Estimates for ideal, clean interfaces

With surrogate r²SCAN+rVV10, we obtain for P42/mnm Ti2N(110) on I41/amd CaCrO4(100) (remark: this method failed a lab check: work of separation) a work of separation of 4.32 J/m².

Calculations on R-3m HgIn(10-14) on Pmn21 WTe2(001) with surrogate r²SCAN+rVV10 yield a work of separation of 0.57 J/m².

With surrogate r²SCAN+rVV10, we obtain for P-62m CaAgP(10-10) on C2/m As2Te3(001) a work of separation of 1.14 J/m².

Calculations on the cubic LaMg3(110)/cubic Cs2TeBr6(100) interface with surrogate r²SCAN+rVV10 (remark: this method failed a lab check: work of separation) yield a work of separation of 0.6 J/m².

With surrogate r²SCAN+rVV10, we obtain for the rhombohedral LiPb(11-20)/tetragonal PbTiO3(210) interface (remark: this method failed a lab check: work of separation) a work of separation of 1.29 J/m².

Calculations on the cubic LaP(100)/orthorhombic Ca3Ti2O7(100) interface with surrogate r²SCAN+rVV10 yield a work of separation of 0.66 J/m².

With surrogate r²SCAN+rVV10, we obtain for the tetragonal CoPt(101)/orthorhombic ZrSi2(021) interface a work of separation of 3.57 J/m².

Calculations on the cubic Rh(110)/tetragonal KAgO(101) interface with surrogate r²SCAN+rVV10 (remark: this method failed a lab check: work of separation) yield a work of separation of 1.37 J/m².

Calculations on the hexagonal Li3P(0001)/tetragonal GeO2(100) interface with surrogate r²SCAN+rVV10 yield a work of separation of 0.75 J/m².

With surrogate r²SCAN+rVV10, we obtain for W(110) on ZrSiO4(101) (zircon structure) (remark: this method failed a lab check: a work of adhesion's change between two substrates) a work of separation of 1.66 J/m².

With surrogate r²SCAN+rVV10, we obtain for the cubic ScB12(110)/hexagonal Cr2AlC(0001) interface a work of separation of 5.14 J/m².

Calculations on the cubic V(100)/tetragonal TlInSe2(211) interface with surrogate r²SCAN+rVV10 (remark: this method failed a lab check: work of separation) yield a work of separation of 2.66 J/m².